Calculated results with some random noise added

Crystal & Space group & System & Functional & Remark & Result \\
\hline
gallium(III) nitride (GaN) & - & native N interstitial adjacent to an As-on-N substitution (N(i)–As(N)) & approximate HSE06 & - & Eb for As(N)^{0} + N(i)^{0} → (As(N)-N(i))^{0} (positive means attraction) -0.23 eV \\
wurtzite AlN & P63mc & Si on Al's site next to a vacancy of N & approximate HSE06 & - & Eb for Si(Al)^{+} + V(N)^{2-} → (Si(Al)-V(N))^{-} (positive means attraction) 2.03 eV \\
beta-Si3N4 & P63/m & Hf on Si's site next to a vacancy of Si & approximate HSE06 & Hf_Si–v_Si(0) can rearrange into a lower defect; the host may rearrange around Hf_Si–v_Si(0); Hf_Si–v_Si can rearrange into a lower defect; v_Si can rearrange into a lower defect & Eb for Hf(Si)^{0} + V(Si)^{0} → (Hf(Si)-V(Si))^{0} (positive means attraction) 1.27 eV \\
4H-carborundum & P6_3mc & P-on-C substitution adjacent to a N-on-C substitution (PC–NC) & approximate HSE06 & - & Eb for N(C)^{+} + P(C)^{+} → (N(C)-P(C))^{2+} (positive means attraction) -0.52 eV \\
monoclinic HfO2 & P21/c & Ca on Hf's site next to Sc on Hf's site & approximate HSE06 & the host may rearrange around Ca_Hf–Sc_Hf(0); the host may rearrange around Ca_Hf(0) & Eb for Ca(Hf)^{0} + Sc(Hf)^{0} → (Ca(Hf)-Sc(Hf))^{0} (positive means attraction) 0.99 eV \\
beta-gallia & C2/m & N-on-O substitution adjacent to an In-on-Ga substitution (NO–InGa) & approximate HSE06 & - & Eb for neutral defects (positive means attraction) -0.27 eV \\
HfSiO4 & I41/amd & F on O's site next to F on O's site & approximate HSE06 & F_O–F_O(0) has rearranged away from the named sites; the host may rearrange around F_O–F_O(0) & Eb for neutral defects (positive means attraction) 2.44 eV \\
alpha-quartz SiO2 & P3221 & C on O's site next to interstitial Li & approximate HSE06 & the host may rearrange around C_O–Li_i(+3); C_O–Li_i(+3) may not be converged & Eb for C(O)^{2+} + Li(i)^{+} → (C(O)-Li(i))^{3+} (positive means attraction) -1.69 eV \\
ordered Hf0.5Zr0.5O2 & Pc & native O interstitial adjacent to a Ta-on-Hf substitution (O(i)–Ta(Hf)), an ordered alloy & approximate HSE06 & the host may rearrange around Ta_Hf–O_i(-3) & Eb for Ta(Hf)^{-} + O(i)^{2-} → (Ta(Hf)-O(i))^{3-} (positive means attraction) 0.06 eV \\
wurtzite ZnO & P63mc & Ag on Zn's site next to Cl on O's site & approximate HSE06 & - & Eb for neutral defects (positive means attraction) 2.59 eV \\
indium gallium zinc oxide (InGaZnO4) & P2/m & Mg-on-Zn substitution adjacent to an Al-on-Zn substitution (MgZn–AlZn), an ordered alloy & approximate HSE06 & - & Eb for Al(Zn)^{+} + Mg(Zn)^{0} → (Al(Zn)-Mg(Zn))^{+} (positive means attraction) -0.15 eV \\
bixbyite indium sesquioxide & Ia-3 & native O interstitial adjacent to a Si-on-In substitution (O(i)–Si(In)) & approximate HSE06 & - & Eb for Fermi level at the host's own trapped hole's level (positive means attraction) 0.11 eV \\
α-aluminium oxide & - & Zr-on-Al substitution adjacent to a C-on-Al substitution (ZrAl–CAl) & approximate HSE06 & C_Al–Zr_Al(0) has rearranged away from the named sites & Eb for neutral defects (positive means attraction) 3.43 eV \\
elemental silicon (Si) & - & single vacancy adjacent to a substitutional P impurity (VSi–PSi) & approximate HSE06 & the host may rearrange around v_Si(-2) & Eb for P(Si)^{+} + V(Si)^{2-} → (P(Si)-V(Si))^{-} (positive means attraction) 1.16 eV \\
monoclinic zirconium oxide & - & Sc-on-Zr substitution adjacent to a Cl-on-O substitution (ScZr–ClO) & approximate HSE06 & - & Eb for Cl(O)^{+} + Sc(Zr)^{-} → (Cl(O)-Sc(Zr))^{0} (positive means attraction) 0.37 eV \\
magnesia (MgO) & - & Ti-on-Mg substitution adjacent to a Ga-on-Mg substitution (TiMg–GaMg) & approximate HSE06 & - & Eb for neutral defects (positive means attraction) 0.25 eV \\
C-type scandium(III) oxide & - & H in an interstitial position adjacent to a N-on-O substitution (H(i)–N(O)) & approximate HSE06 & - & Eb for neutral defects (positive means attraction) 4.68 eV \\
dicopper oxide (Cu2O) & Pn-3m & Zn-on-Cu substitution adjacent to a Cl-on-O substitution (ZnCu–ClO) & approximate HSE06 & - & Eb for Cl(O)^{+} + Zn(Cu)^{0} → (Cl(O)-Zn(Cu))^{+} (positive means attraction) 0.22 eV \\
indium(III) phosphide (InP) & - & vacancy on the P sublattice adjacent to a N-on-P substitution (VP–NP) & approximate HSE06 & - & Eb for neutral defects (positive means attraction) 0.44 eV \\
antiferrodistortive strontium titanium oxide & - & vacancy on the Ti sublattice adjacent to a vacancy on the O sublattice (VTi–VO) & approximate HSE06 & sensitive to the host's soft mode; the perfect host can distort, which the reference lacks; the host may rearrange around v_O–v_Ti(+1); the host may rearrange around v_Ti(-1); v_Ti can rearrange into a lower defect & Eb for V(O)^{2+} + V(Ti)^{-} → (V(O)-V(Ti))^{+} (positive means attraction) 1.31 eV \\
gallium(III) phosphide (GaP) & - & Zn-on-Ga substitution adjacent to a Zn-on-Ga substitution (ZnGa–ZnGa) & approximate HSE06 & - & Eb for Zn(Ga)^{-} + Zn(Ga)^{-} + h⁺ → (Zn(Ga)-Zn(Ga))^{-} (positive means attraction) -0.16 eV \\
CuAu-type In0.5Ga0.5As & - & Zn-on-Ga substitution adjacent to a Si-on-Ga substitution (ZnGa–SiGa), an ordered alloy & approximate HSE06 & - & Eb for EF at the VBM (positive means attraction) 0.36 eV \\
2H-MoS2 & P63/mmc & Re on Mo's site next to a vacancy of S & approximate HSE06 & the donor level of Re_Mo is probably too deep & Eb for Re(Mo)^{+} + V(S)^{0} → (Re(Mo)-V(S))^{+} (positive means attraction) 0 eV \\
cubic yttrium(III) oxide & Ia-3 & native O interstitial adjacent to a Zr-on-Y substitution (O(i)–Zr(Y)) & approximate HSE06 & - & Eb for Zr(Y)^{+} + O(i)^{+} → (Zr(Y)-O(i))^{2+} (positive means attraction) -0.32 eV \\
carbon (C) & Fd-3m & single vacancy adjacent to a substitutional P impurity (VC–PC) & approximate HSE06 & - & Eb for EF at the VBM (positive means attraction) 2.25 eV \\